diamond(110)/YRh interface by ML-r2SCAN -> specific interfacial energy 3.6 J m-2
TiB2 on InP(001) by ML-r2SCAN -> specific interfacial energy 1.9 J m-2
Nb3Pt on Si(001) by ML-r2SCAN -> specific interfacial energy 0.4 J m-2
Cd₂SeTe(110)/Tb interface by ML-r2SCAN -> specific interfacial energy -2.8 J m-2